Calculated results with some random noise added

approximate HSE06 run on alpha-Al2O3 (R-3c), nearest-neighbor pair of carbon on the aluminum site and a C_Al substitution finished: binding energy of the pair in charge state +2 = 1.46 eV
approximate HSE06 run on Si-I, Bi_Si substitution finished: +1/0 level relative to the VBM = 0.78 eV
approximate HSE06 run on monoclinic ZrO2, complex of Cl in place of one O atom and a N atom occupying an O site finished: binding energy (positive if they attract) (between neutral defects) = 3.79 eV
approximate HSE06 run on 4H-SiC, one Al atom in place of a host Si atom adjacent to substitutional Sc on the Si site finished: binding energy (positive if they attract) (Al_Si(-1) + Sc_Si(-1) → Al_Si–Sc_Si(-2)) = -0.5 eV